# ML estimates for real and hypothetical materials (not simulated directly)

According to ML-r2SCAN+rVV10, the (111) surface of KAg2SbS3 [P-1, #2] has an IP of 4.7 eV. According to ML-r2SCAN meta-GGA, the (010) surface of BaAl2S4 [Cccm, #66] has an IP of 4.4 eV. According to ML-r2SCAN+U, the (100) surface of Mg2CoTa2O8 [C2/c] has an IP of 5.2 eV. According to ML-r2SCAN meta-GGA, the (102) surface of CaCdTe2 [P-42_1m, #113] has an IP of 5.3 eV. At the ML-r2SCAN meta-GGA level, the (131) surface of Ba3Sc2O6 [C2/m, #12] shows an IP of 3.9 eV. According to ML-r2SCAN+rVV10, the (011) surface of Pb2P2S6 [P2_1/c, #14] has an IP of 6.1 eV. According to ML-r2SCAN+U+rVV10, the (010) surface of ZnSO4 [Cmcm, #63] has an IP of 8.6 eV. At the ML-r2SCAN meta-GGA level, the (011) surface of YAsO4 [P21/c] shows an IP of 7.8 eV. At the ML-r2SCAN+U+rVV10 level, the (010) surface of In2Ge2O7 [P21/c] shows an IP of 7.9 eV. According to ML-r2SCAN meta-GGA, the (103) surface of Cd4BeO5 [I-4, #82] has an IP of 5.8 eV. According to ML-r2SCAN meta-GGA, the (31-1) surface of TlSr2SbO6 [C2/m, #12] has an IP of 6.3 eV. At the ML-r2SCAN+rVV10 level, the (111) surface of C8H8I2NO2Rh [P-1, #2] shows an IP of 5.3 eV. At the ML-r2SCAN meta-GGA level, the (11-2) surface of LiSiTaO5 [C2/c] shows an IP of 7.1 eV. At the ML-r2SCAN+rVV10 level, the (0001) surface of Bi2GeSe4 [R-3m, #166] shows an IP of 5.9 eV. According to ML-r2SCAN meta-GGA, the (10-12) surface of Rb3Rh2I9 [P6_3/m, #176] has an IP of 5.6 eV. At the ML-r2SCAN+rVV10 level, the (-111) surface of Sn28H30O2N8Se8S4 [P-1, #2] shows an IP of 4.7 eV. According to ML-r2SCAN meta-GGA, the (001) surface of Na3Mo(O2)4 [I-42m, #121] has an IP of 5.1 eV. At the ML-r2SCAN+rVV10 level, the (010) surface of GeMoO5 [Pnma, #62] shows an IP of 8.7 eV. At the ML-GGA-PBEsol level, the (010) surface of Ac18Mn2Ni2Se3O42 [P-1] shows an IP of 4.0 eV. According to ML-r2SCAN meta-GGA, the (110) surface of AgCo4GaSe8 [F-43m, #216] has an IP of 5.2 eV. According to ML-r2SCAN meta-GGA, the (001) surface of K2AuPuO6 [I4/mmm, #139] has an IP of 4.6 eV. According to ML-r2SCAN meta-GGA, the (011) surface of RbB3O5 [P2_12_12_1, #19] has an IP of 5.5 eV. At the ML-r2SCAN meta-GGA level, the (010) surface of HgV2O6 [P-1, #2] shows an IP of 8.0 eV. At the ML-r2SCAN meta-GGA level, the (116) surface of Sc2MoO6 [I4_1/acd, #142] shows an IP of 7.2 eV.